{"compound": "Sr2MgZn2Sn2(PO4)4", "space_group": "P1, no. 1", "method": "ML-r2SCAN", "electron band mass [m_0]": 1.42}